Surrogate-model predictions

Within ML-HSE06 hybrid DFT, Y substituting for Hf neighboring a Fe interstitial in monoclinic hafnium(IV) oxide (P21/c, no. 14) (remark: shallow levels aren't counted) is found to have a (2+/+) thermodynamic transition level above the valence band edge of 2.1 eV.